A fitted model's guesses for real and hypothetical materials (not first-principles results):

compound	space group	method	plasmonic figure of merit −ε′/ε″ at 633 nm
NbAlRuRh	Pmm2	ML-DFT (r2SCAN)	0.00
Co2InSn	P4/mmm	ML-DFT (r2SCAN)	0.01
CoIr6B3	P63mc	ML-DFT (r2SCAN)	0.26
Sc4MgAuGa2	R-3m	ML-DFT (r2SCAN)	0.03
LiGa6CuAu6	C222	ML-DFT (r2SCAN)	0.85
Na10Ca4MgZrTi	Cmcm	ML-DFT (r2SCAN)	1.79
IrCuPb	P63/mmc	ML-DFT (r2SCAN)	0.24
Mg2PtGa7	P-4m2	ML-DFT (r2SCAN)	0.21
Sc7O2N5	P-1	ML-DFT (r2SCAN)	0.25
Pd2AuTe3	P-3m1	ML-DFT (r2SCAN)	0.37
Ba2In3Sn2	C2/m	ML-DFT (r2SCAN)	0.13
Ca2GaPd5Si2	I4mm	ML-DFT (r2SCAN)	0.55